Estimates, from a fitted model

Table. ML-estimated Debye temperature θ_D [K].
SrY$_{2}$NiO$_{5}$: 420
SrGeP (P4/nmm, No. 129): 301
TmIn2Sb3: 197
CaReSi$_{3}$: 393
SmOsB$_{2}$ (Pnma, No. 62): 422
Sb$_{5}$Cu$_{4}$Sn$_{4}$: 227
Ba$_{2}$CuMoO$_{6}$: 360
Ni2TiTe4: 209
LuCu$_{0.88}$Ni$_{0.12}$As$_{2}$: 234
Al$_{2}$Pb: 211
Mn$_{4}$Ni$_{0.85}$Au$_{0.15}$ (Pm-3m, No. 221): 388
O2Ti3B: 750
Hg$_{5}$I$_{3}$O$_{12}$F: 172
Pt$_{2}$Ni: 297
TmGd(PO$_{4}$)$_{2}$: 479
In2Te2H2SeO11: 287
Ti$_{3}$Al$_{0.72}$In$_{0.28}$: 443
CoAl3: 551
InAsPd$_{2}$: 201
MnPt4: 265
Li$_{2}$Pt$_{3}$Si: 271
Al$_{3}$Co$_{0.37}$Cu$_{1.63}$: 479
EuFeGe: 245
AlNbAu2: 178
HfGe$_{2}$P$_{3}$ (F-43m, No. 216): 355
Li$_{2}$AlN: 676
Tb$_{2}$Cr$_{0.9}$Ga$_{0.1}$SbO$_{7}$: 485
Mn$_{4}$Cu$_{3}$Te$_{16}$: 195
Ag$_{2}$BC$_{4}$F$_{4}$H$_{6}$Li: 229
Tl2PtS15: 181
BaBi$_{2}$: 142
V$_{2}$FeRh: 414